According to ML-r2SCAN+rVV10, P-4m2 AlInP2(100) [zincblende (110)] on Fm-3m TaN(100) (remark: this method failed a lab check) has a work of separation W_sep of 1.46 J/m².
At the ML-r2SCAN+rVV10 level, Pnma TiSi(210) on R-3m KPrTe2(10-14) (remark: this method failed a lab check) shows a work of separation W_sep of 0.82 J/m².
According to ML-r2SCAN+rVV10, P-4m2 Ga2AsP(112) [zincblende (110)] on F-43m AlP(110) (remark: this method failed a lab check) has a work of separation W_sep of 2.16 J/m².
According to ML-r2SCAN+rVV10, I-42d CuBS2(101) on P-3m1 Mg3Sb2(0001) (remark: this method failed a lab check) has a work of separation W_sep of 1.09 J/m².